Learned estimates of DFT results for possibly hypothetical materials (not calculations)

We ran ML-DFT-r2SCAN on Rh2(TeO3)3 [P63/m] and found that its Debye-averaged speed of sound is 2.22 km s⁻¹. We ran ML-r2SCAN+rVV10 on YBa26O26N [Fm-3m] and found that its Debye-averaged speed of sound is 2.85 km s⁻¹. When YInRh [P-62m] is calculated with ML-DFT-r2SCAN, the Debye-averaged speed of sound is 2.18 km s⁻¹. When Hf4PtC5 [I4/mmm] is calculated with ML-DFT-r2SCAN, the Debye-averaged speed of sound is 4.03 km s⁻¹. When W3CrB4 [Pmm2] is calculated with ML-DFT-r2SCAN, the Debye-averaged speed of sound is 4.44 km s⁻¹. When La6GeP2Te3 [C2/m] is calculated with ML-r2SCAN+rVV10, the Debye-averaged speed of sound is 2.77 km s⁻¹. We ran ML-DFT-r2SCAN on RuCoInGe2 [I-4m2] and found that its Debye-averaged speed of sound is 2.97 km s⁻¹. We ran ML-DFT-r2SCAN on PtBaSb [P6_3/mmc] and found that its Debye-averaged speed of sound is 1.90 km s⁻¹. We ran ML-r2SCAN+U on CuLi2O2 [P-3m1] and found that its Debye-averaged speed of sound is 4.23 km s⁻¹. We ran ML-DFT-r2SCAN on Mg2HfPd8 [C2/m] and found that its Debye-averaged speed of sound is 2.43 km s⁻¹. We ran ML-r2SCAN+rVV10 on Ba6AsSb3 [R3] and found that its Debye-averaged speed of sound is 1.51 km s⁻¹. We ran ML-DFT-r2SCAN on Ga4Zn4Al8Mn2Ba9 [P-4m2] and found that its Debye-averaged speed of sound is 2.39 km s⁻¹. We ran ML-DFT-r2SCAN on InPt3Na2 [R-3m] and found that its Debye-averaged speed of sound is 2.30 km s⁻¹. When SnPbCu2Se4 [I-42m] is calculated with ML-DFT-r2SCAN, the Debye-averaged speed of sound is 1.47 km s⁻¹. We ran ML-r2SCAN+rVV10 on CdTe2 [P2_1/m] and found that its Debye-averaged speed of sound is 1.69 km s⁻¹. We ran ML-DFT-r2SCAN on GaMn4C2P [P-6m2] and found that its Debye-averaged speed of sound is 4.50 km s⁻¹. We ran ML-DFT-r2SCAN on In3IrLa3Ge2 [P-62m] and found that its Debye-averaged speed of sound is 2.71 km s⁻¹. When AuK2H4 [I4/mmm] is calculated with ML-DFT-r2SCAN, the Debye-averaged speed of sound is 1.73 km s⁻¹. When Au6PtMg [P-3m1] is calculated with ML-DFT-r2SCAN, the Debye-averaged speed of sound is 1.40 km s⁻¹. When WCu4CoMgO9 [Pa-3] is calculated with ML-r2SCAN+U, the Debye-averaged speed of sound is 3.57 km s⁻¹. We ran ML-DFT-r2SCAN on SrMg9Mn2 [Pmm2] and found that its Debye-averaged speed of sound is 3.35 km s⁻¹. When RhBa2Cl7 [P2_1/c] is calculated with ML-DFT-r2SCAN, the Debye-averaged speed of sound is 2.03 km s⁻¹. We ran ML-DFT-r2SCAN on YSm3S4 [C2/m] and found that its Debye-averaged speed of sound is 3.09 km s⁻¹. When LaGe3 [Cmcm] is calculated with ML-DFT-r2SCAN, the Debye-averaged speed of sound is 2.93 km s⁻¹. We ran ML-DFT-r2SCAN on Au3Ca2Sr [P6/mmm] and found that its Debye-averaged speed of sound is 1.68 km s⁻¹. When AuRu2Ba3 [Pbam] is calculated with ML-DFT-r2SCAN, the Debye-averaged speed of sound is 1.53 km s⁻¹. When Ba2LaGa3O12 [P3m1] is calculated with ML-r2SCAN+U, the Debye-averaged speed of sound is 3.02 km s⁻¹. We ran ML-DFT-r2SCAN on Cu2BeAsSe4 [I-4m2] and found that its Debye-averaged speed of sound is 2.24 km s⁻¹. We ran ML-DFT-r2SCAN on Ga2NiHf3 [P4/mmm] and found that its Debye-averaged speed of sound is 2.32 km s⁻¹. We ran ML-DFT-r2SCAN on Pt19Y5P12 [P2_1/m] and found that its Debye-averaged speed of sound is 2.13 km s⁻¹. We ran ML-DFT-r2SCAN on CaY4MgO8 [C222] and found that its Debye-averaged speed of sound is 4.27 km s⁻¹. We ran ML-DFT-r2SCAN on Al4Pt3CoCa2 [P-4m2] and found that its Debye-averaged speed of sound is 2.30 km s⁻¹.